ML estimates for real and hypothetical materials.

Formula; Symmetry; Case; Method; Remark; Result
In3GaAs4; P-43m, No. 215; H_i; an ML model of the study of a defect (r2SCAN+rVV10, against HSE06's band edges); further charges may be stable; defect formation energy at mid-gap under the most favorable growth conditions 1.5 eV
CaMgCdHgTe4; R3, No. 146; v_Te, at the chemical potential limit most favorable to the defect; ML-r2SCAN+rVV10 with HSE06 band edges; further charges may be stable; defect formation energy at mid-gap 2.0 eV
PbCu12Zn6Ge5S24; P1, No. 1; v_Cu, at the chemical potential limit most favorable to the defect; ML-r2SCAN+rVV10 with HSE06 band edges; further charges may be stable; defect formation energy at mid-gap 0.1 eV
FeSi15H14; P3; Au on Fe's site; an ML model of the study of a defect (r2SCAN+rVV10, against HSE06's band edges); further charges may be stable; defect formation energy at mid-gap under the most favorable growth conditions 0.7 eV
Ca6BN5; P6_3/mcm, No. 193; B_Ca, at the chemical potential limit most favorable to the defect; ML-r2SCAN with HSE06 band edges; further charges may be stable; defect formation energy at mid-gap 1.0 eV
Mg2Si2SbP3; C2, No. 5; v_Si, at the chemical potential limit most favorable to the defect; ML-r2SCAN with HSE06 band edges; further charges may be stable; defect formation energy at mid-gap 2.4 eV
TlTbZnTe3; Cmcm, No. 63; Ce_Zn, at the chemical potential limit most favorable to the defect; ML-r2SCAN+rVV10 with HSE06 band edges; further charges may be stable; defect formation energy at mid-gap 1.9 eV
Bi25GaO39; P1, No. 1; Sn_Bi, at the chemical potential limit most favorable to the defect; ML-r2SCAN with HSE06 band edges; further charges may be stable; defect formation energy at mid-gap 1.1 eV
Sr9Sn3O2; P-3m1; interstitial Na; an ML model of the study of a defect (r2SCAN, against HSE06's band edges); further charges may be stable; defect formation energy at mid-gap under the most favorable growth conditions 1.7 eV
ZrSnTe3; Pnma, No. 62; v_Sn, at the chemical potential limit most favorable to the defect; ML-r2SCAN+rVV10 with HSE06 band edges; further charges may be stable; defect formation energy at mid-gap 0.6 eV
MgSnSbP; Cc; Mg vacancy, in the growth that favours it most; ML-r2SCAN+rVV10 with HSE06 band edges; further charges may be stable; defect formation energy at mid-gap 2.0 eV
AlNbO4; C2/m; Si on O's site, in the growth that favours it most; ML-r2SCAN with HSE06 band edges; further charges may be stable; defect formation energy at mid-gap 2.9 eV